Estimated by a model fitted to DFT

When the +3 state of interstitial La atoms in Sc2O3 (bixbyite) is calculated with surrogate r2SCAN, the migration barrier is 2.22 eV.
When Hf on Ga's site next to Sr on Ga's site in beta-Ga2O3 [C2/m] is calculated with ML-predicted HSE06, the energy released by the reaction Hf_Ga(+1) + Sr_Ga(0) → Hf_Ga–Sr_Ga(+1) is 0.23 eV.
When As on W's site next to In on W's site in 2H-WSe2 is calculated with surrogate HSE06 (remark: shallow levels aren't counted), the transition level for -2/-3 relative to the VBM is 1.14 eV.
We ran ML-HSE06 on Al on Zr's site next to interstitial N in HfZrO4 [Pc] (an ordered alloy) (remark: shallow levels aren't counted) and found that its transition level above valence band (+4/+2) is 1.18 eV.
When Au on the Si site paired with Sn substituting for Si in 4H-SiC is calculated with estimated HSE06, the pair binding energy at total charge -2 is 0.03 eV.
When substitutional Zn on the N sublattice diffusing with a N vacancy in TiN [Fm-3m] (rock-salt) is calculated with ML-estimated r2SCAN, the migration energy is 4.21 eV.
We ran surrogate HSE06 on N on Si's site next to interstitial Mn in silicon and found that its binding energy (positive if they attract) (N_Si(-1) + Mn_i(+1) → N_Si–Mn_i(0)) is 2.25 eV.
When a single F atom replacing S as a nearest neighbour of the Hf-on-Mo substitution in bulk 2H-MoS2 is calculated with estimated HSE06 (remark: shallow levels aren't counted), the E(-1/-2) − E_VBM is 1.39 eV.